Machine-learning estimates, not calculations

With surrogate r2SCAN+rVV10, we obtain for hexagonal Hf (0001) deposited on tetragonal Ta2Si (101) a work of separation of 4.28 J/m². Calculations on tetragonal RuO2 (100) deposited on cubic NdTe (100) with surrogate r2SCAN+rVV10 yield a work of separation of 2.5 J/m². With surrogate r2SCAN+rVV10, we obtain for orthorhombic CoB (001) deposited on cubic SrS (100) (remark: this method failed a lab check: work of separation) a work of separation of 1.11 J/m². Calculations on Fm-3m Co2MnGa(110) on R-3m Bi2Te3(0001) with surrogate r2SCAN+rVV10 (remark: this method failed a lab check: work of separation) yield a work of separation of 1.02 J/m². With surrogate r2SCAN+rVV10, we obtain for cubic HfIr3 (111) deposited on cubic PdSb2 (100) a work of separation of 2.54 J/m². Calculations on cubic LaPb3 (110) deposited on cubic ScAl3 (111) with surrogate r2SCAN+rVV10 yield a work of separation of 1.5 J/m². Calculations on rhombohedral PtTe (0001) deposited on rhombohedral Bi3Se4 (0001) with surrogate r2SCAN+rVV10 yield a work of separation of 0.3 J/m². Calculations on rhombohedral Bi (01-12) deposited on orthorhombic ZrGe (110) with surrogate r2SCAN+rVV10 yield a work of separation of 1.27 J/m².